Estimated by a model fitted to DFT

PbBr2(001) with a SrCaGe(001) overlayer
functional: surrogate r2SCAN+rVV10
work of separation: 1.28 J/m²

Co2Al9(001) with an YSe(100) overlayer
functional: surrogate r2SCAN+rVV10
work of separation: 1.76 J/m²

Sm(0001) with a Hf2Si(211) overlayer
functional: surrogate r2SCAN+rVV10
work of separation: 2.59 J/m²

tetragonal MoO2(001) with an YMg(110) overlayer
functional: surrogate r2SCAN+rVV10
work of separation: 2.81 J/m²

ZnCN2(100) with a CaGeN2(101) overlayer
functional: surrogate r2SCAN+rVV10
work of separation: 1.53 J/m²

I41md TaAs(103) on P63/mmc NiSb(0001)
functional: surrogate r2SCAN+rVV10
work of separation: 2.85 J/m²

TiSb2(112) with a TaTe2(20-1) overlayer
functional: surrogate r2SCAN+rVV10
work of separation: 0.63 J/m²

FeP2(010) with a ZnSiO3(110) overlayer
functional: surrogate r2SCAN+rVV10
work of separation: 1.11 J/m²

Fm-3m KCl(100) on P63/mmc K3Bi(0001)
functional: surrogate r2SCAN+rVV10
work of separation: 0.24 J/m²

In(101)/rock salt-type MgO(001) interface
functional: surrogate r2SCAN+rVV10
remark: this method failed a lab check: a work of adhesion's change between two substrates
work of separation: 0.4 J/m²

LiF(100) with a Cr3C2(001) overlayer
functional: surrogate r2SCAN+rVV10
remark: this method failed a lab check: work of separation
work of separation: 0.87 J/m²

VB(010) with a VH2(110) overlayer
functional: surrogate r2SCAN+rVV10
work of separation: 5.16 J/m²